Neural-network predictions for possibly hypothetical materials (not simulated directly)

Calculations on Br on O's site in ScTaO4 (space group P2/c) with an ML model of the study of a defect (r²SCAN, against HSE06's band edges) (remark: further charges may be stable) yield a defect formation energy E$_{f}$ (E$_{F}$ at midgap, most favorable chemical potentials) of 1.4 eV.

With ML-r²SCAN with HSE06 band edges, we obtain for Al_Tl in FeO2Tl (space group P63mc) (growth conditions giving the lowest defect formation energy) (remark: further charges may be stable) a defect formation enthalpy with the Fermi energy at midgap of 2.9 eV.

With ML-r²SCAN+rVV10 with HSE06 band edges, we obtain for Mg on Sc's site in Sc2CF2 (space group P-3m1) (in the growth that favours it most) (remark: further charges may be stable) a defect formation enthalpy with the Fermi energy at midgap of 1.7 eV.

With ML-r²SCAN+rVV10 with HSE06 band edges, we obtain for P at the Si position in AgCuCdSiTe$_{4}$ (space group I$\bar{4}$) (under the most favorable growth conditions for the defect) (remark: further charges may be stable) a defect formation enthalpy with the Fermi energy at midgap of 1.5 eV.

With ML-r²SCAN with HSE06 band edges, we obtain for a W vacancy in W$_{2}$Si$_{3}$O$_{12}$ (space group P1) (under the most favorable growth conditions for the defect) (remark: further charges may be stable) a defect formation enthalpy with the Fermi energy at midgap of 8.2 eV.

With an ML model of the study of a defect (r²SCAN, against HSE06's band edges), we obtain for an interstitial H atom in SnGe$_{2}$O$_{6}$ (space group C2/c) (remark: further charges may be stable) a defect formation energy E$_{f}$ (E$_{F}$ at midgap, most favorable chemical potentials) of -0.5 eV.

With an ML model of the study of a defect (r²SCAN, against HSE06's band edges), we obtain for an interstitial B atom in CuTaO$_{3}$ (space group R$\bar{3}$c) (remark: further charges may be stable) a defect formation energy E$_{f}$ (E$_{F}$ at midgap, most favorable chemical potentials) of 4.0 eV.

Calculations on C at the Sb position in ordered In$_{0.5}$Al$_{0.5}$Sb (space group R3m) (under the most favorable growth conditions for the defect) with ML-r²SCAN+rVV10 with HSE06 band edges (remark: further charges may be stable) yield a defect formation enthalpy with the Fermi energy at midgap of 1.9 eV.